Compound & Symmetry & System & Theory & Remark & Result \\
\hline
(110) Ni2TaGa surface & Fm-3m & - & an ML model of the study of adsorption in HSE06 (starting from r2SCAN's structures) & - & ΔE_ads(OH) at the HSE06 level -1.57 eV \\
C4H6ZnN3 & I-4 & N vacancy & ML-HSE06 & further charges may be stable & ε(1+/0) − Ev 2.23 eV \\
a-Si20.8Y15.1O64.2 & - & - & ML-r2SCAN & a learned potential made the glass & formation energy per atom -3.29 eV atom⁻¹ \\
amorphous B37Si34Zr29 oxide & - & - & ML-r2SCAN+rVV10 & a learned potential made the glass & density ρ 3.08 g cm⁻³ \\
ScNi4Cd & F-43m & - & ML-r2SCAN & - & room-temperature resistivity 12.0 μΩ cm \\
YMgSi6CN11 & Immm & - & ML-r2SCAN & - & r2SCAN high-frequency relative permittivity 4.30 \\
Mo2B on 3C-SiC(001) & - & - & ML-r2SCAN with HSE06 band edges & this method failed a lab check & n-type SBH 0.52 eV \\
CsLa6Ag5Se3S9 & P21 & - & ML-r2SCAN & - & bulk modulus B0 56 GPa \\
WNbB metallic glass (atomic ratio W:Nb:B = 60:15:25) & - & - & ML-r2SCAN & a learned potential made the glass; the modulus is about 15% above a fully relaxed glass's & E-modulus 257 GPa \\
SrCa4Mg10Ag6 & P-4m2 & - & ML-r2SCAN & - & plasma frequency 4.45 eV \\
La3SnIn5O14 & P321 & - & ML-HSE06 & - & high-frequency dielectric constant 4.01 \\
amorphous Fe84B9Hf7 & - & - & ML-r2SCAN & a learned potential made the glass; the modulus is about 15% above a fully relaxed glass's & E-modulus 145 GPa \\
ZnAl2SiN4 & Cm & Al migration by the vacancy mechanism, charge: 3, path: the easiest & ML-HSE06 on a learned potential's paths & - & barrier height for migration 1.94 eV \\
YOF(0001) covered by Ag(001) & - & - & ML-r2SCAN+rVV10 & this method failed a lab check & interface separation energy 0.44 J m-2 \\
ScGa3P2Se4S7 & C2 & - & ML-r2SCAN+rVV10 & - & me* 1.30 mₑ \\
La8ZnGa2 & C2/m & V(Ga) migration, path: the easiest & ML-r2SCAN on a learned potential's paths & - & barrier height for migration 1.30 eV \\